Rough figures, taken from calculations and perturbed at random

compound  symmetry  system  functional  remark  result
monoclinic hafnium zirconate  #7  Ga atom occupying a Hf lattice site paired with a N atom occupying an O lattice site, an ordered alloy  approximate HSE06 hybrid DFT  Ga_Hf–N_O(-4) can rearrange into a lower defect; some electrons of Ga_Hf–N_O(-4) may be the host's own; the host may rearrange around Ga_Hf–N_O(-4)  transition level above valence band (-2/-4) 5.77 eV
4H-carborundum  -  N atom occupying a C lattice site paired with a Si vacancy  approximate HSE06 hybrid DFT  N_C–v_Si can rearrange into a lower defect  transition level above valence band (+1/0) -0.05 eV
corundum (aluminium oxide)  -  C atom occupying an O lattice site paired with a C atom occupying an O lattice site  approximate HSE06 hybrid DFT  a level of C_O–C_O may be missing  transition level above valence band (+2/+1) 3.56 eV
bixbyite scandium(III) oxide  -  N atom occupying an O lattice site paired with an O vacancy  approximate HSE06 hybrid DFT  at or just beyond a band edge in HSE06  transition level above valence band (-1/-2) 5.76 eV
orthorhombic disilicon dinitride oxide  #36  F atom occupying an O lattice site paired with N on the O site  approximate HSE06 hybrid DFT  F_O–N_O(-2) has rearranged away from the named sites  transition level above valence band (0/-2) 4.35 eV
beta-Ga2O3  C2/m  S on O's site next to Si on Ga's site  approximate HSE06 hybrid DFT  S_O–Si_Ga(+5) has rearranged away from the named sites; S_O–Si_Ga(+5) may not be converged; the host may rearrange around S_O–Si_Ga(+5)  transition level above valence band (+5/+3) 0.96 eV
wurtzite gallium mononitride  -  As atom occupying a N lattice site paired with a N interstitial  approximate HSE06 hybrid DFT  -  transition level above valence band (+1/0) 2.32 eV
polar orthorhombic hafnium dioxide  #29  O vacancy paired with interstitial H  approximate HSE06 hybrid DFT  the atom fills the vacancy  transition level above valence band (+1/-1) 4.94 eV
beta-trisilicon tetranitride  -  Ge atom occupying a Si lattice site paired with a Si vacancy  approximate HSE06 hybrid DFT  Ge_Si–v_Si can rearrange into a lower defect  transition level above valence band (0/-1) 1.38 eV
rhombohedral lanthanum aluminum oxide  #167  N atom occupying an O lattice site paired with an O vacancy  approximate HSE06 hybrid DFT  -  transition level above valence band (+1/0) 4.23 eV
zinc-blende SiGe  -  Si vacancy paired with interstitial H, an ordered alloy  approximate HSE06 hybrid DFT  -  transition level above valence band (+1/0) 0.19 eV
wurtzite zinc monoxide  #186  F atom occupying an O lattice site paired with interstitial H  approximate HSE06 hybrid DFT  F_O–H_i(+2) is lower with its parts further apart  transition level above valence band (+2/0) 2.48 eV
zinc-blende gallium monoarsenide  #216  B atom occupying a Ga lattice site paired with Ga on the As site  approximate HSE06 hybrid DFT  B_Ga–Ga_As can rearrange into a lower defect; at or just beyond a band edge in HSE06  transition level above valence band (+2/+1) 0.31 eV
fluorite calcium difluoride  -  O atom occupying a F lattice site  approximate HSE06 hybrid DFT  -  transition level above valence band (0/-1) 4.01 eV
cuprite (dicopper oxide)  -  Cl atom occupying an O lattice site paired with a Zn atom occupying a Cu lattice site  approximate HSE06 hybrid DFT  the host may rearrange around Cl_O–Zn_Cu(-1); the host may rearrange around Cl_O–Zn_Cu(-2)  transition level above valence band (-1/-2) 2.35 eV
2H-WSe2  P63/mmc  Cl on Se's site next to interstitial H  approximate HSE06 hybrid DFT  -  transition level above valence band (+2/+1) 0.03 eV
anatase titanium(IV) oxide  -  Al atom occupying a Ti lattice site paired with a F atom occupying an O lattice site  approximate HSE06 hybrid DFT  -  transition level above valence band (+1/0) 0.61 eV
zinc-blende aluminium arsenide  #216  O atom occupying an As lattice site paired with an As vacancy  approximate HSE06 hybrid DFT  the host may rearrange around O_As–v_As(+2); O_As–v_As can rearrange into a lower defect; at or just beyond a band edge in HSE06  transition level above valence band (+4/+2) -0.09 eV
wurtzite aluminium nitride  #186  C atom occupying a N lattice site paired with a Mg atom occupying an Al lattice site  approximate HSE06 hybrid DFT  C_N–Mg_Al(+4) can rearrange into a lower defect; C_N–Mg_Al(+4) may not be converged  transition level above valence band (+4/0) 1.41 eV
c-elemental silicon  -  substitutional P dopant paired with interstitial Ni  approximate HSE06 hybrid DFT  -  transition level above valence band (+1/0) 1.44 eV
rutile tin(IV) oxide  -  Nb atom occupying a Sn lattice site paired with a Sn vacancy  approximate HSE06 hybrid DFT  the host may rearrange around Nb_Sn–v_Sn(0); Nb_Sn–v_Sn can rearrange into a lower defect  transition level above valence band (0/-2) 1.66 eV
zinc-blende GaP  F-43m  N on P's site next to a vacancy of Ga  approximate HSE06 hybrid DFT  N_P–v_Ga can rearrange into a lower defect  transition level above valence band (-2/-3) 0.35 eV
monoclinic ZrO2  P21/c  F on O's site next to a vacancy of O  approximate HSE06 hybrid DFT  -  transition level above valence band (0/-1) 5.13 eV
diamond-cubic Ge  Fd-3m  N on Ge's site next to Sn on Ge's site  approximate HSE06 hybrid DFT  -  transition level above valence band (+1/0) -0.01 eV
tetragonal germanium oxide  -  Ge vacancy paired with interstitial H  approximate HSE06 hybrid DFT  the host may rearrange around v_Ge–H_i(0); v_Ge–H_i can rearrange into a lower defect  transition level above valence band (0/-2) 1.15 eV
α-quartz silicon(IV) oxide  -  Al atom occupying a Si lattice site paired with an Al atom occupying a Si lattice site  approximate HSE06 hybrid DFT  -  transition level above valence band (0/-1) 0.69 eV
2H-tungsten(IV) sulfide  #194  Mo atom occupying a W lattice site paired with a S vacancy  approximate HSE06 hybrid DFT  -  transition level above valence band (0/-1) 1.13 eV
diamond (carbon)  -  substitutional Be dopant  approximate HSE06 hybrid DFT  -  transition level above valence band (+1/0) 0 eV